compound	space group	system	theory	remark	result
ScSb3O6	Cmc21	-	ML-r2SCANh	without LO-TO splitting	maximum zone-center phonon frequency (no LO-TO splitting) 753 cm-1
TiTaPd	P4/nmm	-	ML-DFT (r2SCAN)	-	bulk modulus B0 176 GPa
CrScZnO4	#74	-	ML-r2SCAN+U	-	valence-band hole effective mass 3 m_0
Ti6K12Si10Sb5	#40	-	ML-DFT-PBEsol	-	ρ(300 K) 134 micro-ohm cm
PbNb3O2S2	#122	-	ML-DFT (r2SCAN)	-	estimated band gap Eg 0.0 eV
CdSe/AlSb heterojunction (substrate: Zn0.125Cd0.875Se(001))	-	-	ML-HSE06+SOC	this method failed a lab check	VBO (CdSe − AlSb) -1.2 eV
BiLaO3	#161	interstitial H	an ML model of the study of a defect (r2SCAN, against HSE06's band edges)	further charges may be stable	defect formation energy at mid-gap under the most favorable growth conditions 0.6 eV
LaRbSe4	#125	-	ML-r2SCAN+rVV10	-	ΔHf -1.4 eV atom⁻¹
Al(001) coating on SrF2(111)	-	-	ML-r2SCAN+rVV10 with HSE06 band edges	-	electron barrier height 2.7 eV
KTaO3/CaTi0.5Zr0.5O3 heterojunction (substrate: NaNbO3(001))	-	-	an ML model of a dielectric-dependent hybrid+SOC	this method failed a lab check	CBO (CaZr0.5Ti0.5O3 − KTaO3) 1.0 eV
a-SiO2/a-HfO2 (oxide layer: 75% Na + 25% P)	-	-	ML-DFT (r2SCAN)	a learned potential made the glass; this method failed a lab check; the HfO2 is largely crystalline	threshold voltage shift ΔVth -1.28 V
a-As–Sb–Se (24 at.% As, 10 at.% Sb and 66 at.% Se)	-	-	ML-r2SCAN+D3	a learned potential made the glass	formation energy per atom 0.0 eV atom⁻¹
InAlAs2(001) with a PtIn2 overlayer	-	-	ML-DFT (r2SCAN)	-	interface energy per unit area 0.9 J/m²
Ni(111) coating on TiO2-terminated BaTiO3(001)	-	-	ML-r2SCAN+rVV10 with HSE06 band edges	-	electron barrier height 0.1 eV
NiGeF6	#148	-	ML-r2SCAN+U	-	conduction-band effective mass 10 m_0
Nb5C2	#15	(100) surface plane	ML-DFT (r2SCAN)	-	surface energy per unit area 2.8 J/m²
Pb(111) coating on LaB6(111)	-	-	ML-r2SCAN+rVV10	this method failed a lab check	W_sep 0.8 J/m²
AlAs0.625P0.1875Sb0.1875/Ge0.28125Si0.71875 heterojunction (substrate: Ge0.9Sn0.1(001))	-	-	ML-HSE06+SOC	this method failed a lab check	CBO (Si0.71875Ge0.28125 − AlAs0.625P0.1875Sb0.1875) -0.5 eV
Fe9Cr2Al37BeCa	#166	Cr_i diffusion, path: the easiest	ML-r2SCAN on a learned potential's paths	-	activation barrier for hopping 1.0 eV
Ba5Pt4Cu4	R-3m	-	ML-r2SCAN+rVV10	-	shear modulus 15 GPa
Hf2SiO6	#15	-	ML-DFT (r2SCAN)	-	conduction-band effective mass 3 m_0
La2Sn5 on BeTe(001)	-	-	ML-r2SCAN with HSE06 band edges	this method failed a lab check	electron barrier height 1.5 eV
SnNiCe	#62	-	ML-DFT (r2SCAN)	-	plasma energy ħω_p 1.8 eV
MgSe/In0.1875Al0.8125As0.8125Sb0.1875 heterojunction (substrate: InP(001))	-	-	ML-HSE06+SOC	this method failed a lab check	VBO (MgSe − In0.1875Al0.8125As0.8125Sb0.1875) -1.8 eV
Sc15Ac2C7N3Cl27F	#1	-	ML-hybrid DFT (HSE06)	-	estimated band gap Eg 2.1 eV
RhMo2Ta3	#65	-	ML-DFT (r2SCAN)	-	plasma energy ħω_p 4.1 eV
PtZn on Si(110)	-	-	ML-r2SCAN with HSE06 band edges	this method failed a lab check	electron barrier height 0.6 eV
InZn2AgS4	#121	substitutional Pm impurity at the Ag site, optimal growth conditions for forming the defect	ML-r2SCAN with HSE06 band edges	further charges may be stable	formation energy with the Fermi level at midgap 2.0 eV
Sr(111) coating on Sn-terminated SrSnO3(010)	-	-	ML-r2SCAN+rVV10	this method failed a lab check	W_sep 3.0 J/m²
NbLaSr2O6	#148	-	ML-DFT (r2SCAN)	-	static dielectric constant 41
a-La0.52Zr0.33B0.15Ox	-	-	ML-r2SCAN+rVV10	a learned potential made the glass	density (d) 5.7 g/cc
MnCu5	#12	(001) surface plane	ML-DFT (r2SCAN)	-	E_vac − EF 4.4 eV